ML-HSE06 gives Rb<sub>2</sub>BaPbBr<sub>6</sub> (P2<sub>1</sub>/c) an estimated band gap E<sub>g</sub> of 4.73 eV.

ML-HSE06 gives Am<sub>6</sub>Zn<sub>5</sub>Br<sub>3</sub>O<sub>10</sub> (P-42m) an estimated band gap E<sub>g</sub> of 0.00 eV.